| Crystal | Space group | Case | Functional | Formation energy of a close antisite pair [eV] |
|---|---|---|---|---|
| Pt$_3$Ge | C2/m | platinum–germanium anti-site defect pair, charge: 0 | ML-r2SCAN | 1.4 |
| Rh$_2$Sn | Pnma | rhodium–tin anti-site defect pair, charge: 0 | ML-r2SCAN | 2.1 |
| Zr4C3N | Pm-3m | Zr and C on each other's sites, charge: 0 | ML-r2SCAN | 11.6 |
| CaVNi$_2$Sb$_6$Pd$_3$ | C2/c | nickel–vanadium anti-site defect pair, charge: 0 | ML-r2SCAN | 0.8 |